Every entry in this file is a machine-learned estimate of what the listed functional would return, not a calculated or measured result. Some random noise has been added.

The predicted binding energy E_b (positive = bound) for neutral defects for a H–Hf defect pair (H_O–Hf_i) in A-La2O3, using surrogate HSE06, is 1.7 eV.
We report the surrogate HSE06 E_bind (isolated defects minus complex) for neutral defects for interstitial Ru next to interstitial Zn in wurtzite GaN (P63mc) as 1.14 eV.
The predicted binding energy (positive if they attract) (between neutral defects) for Se(N)-Mo(Al) in 2H-AlN, using surrogate HSE06, is about 1.1 eV.
Property: Eb (neutral pair from neutral constituents, energy released on pairing); system: interstitial Fe next to interstitial Hf in tetragonal SrTiO3 (I4/mcm); surrogate HSE06 value: 0.95 eV.
Surrogate HSE06 predicts the E_bind for neutral pair from neutral constituents (isolated defects minus complex) for the complex formed by O-site As and O-site S in rhombohedral LAO to be 0.8 eV.
